K$_2$CoO$_4$(102) surface (space group Pnma, no. 62) | ML-r2SCAN | filled surface-state position with respect to the VB maximum 0.326 eV
BaCu2GeS4 (space group P3121), (10-10) surface | ML-r2SCAN | filled surface-state position with respect to the VB maximum 0.219 eV
Sr2CoN2 (space group I4/mmm), (101) surface | ML-r2SCAN | filled surface-state position with respect to the VB maximum 0.166 eV
Ba(H$_2$SO$_4$)$_2$(HSO$_4$)$_2$(010) surface (space group P-1, no. 2) | ML-r2SCAN+rVV10 | filled surface-state position with respect to the VB maximum 0.306 eV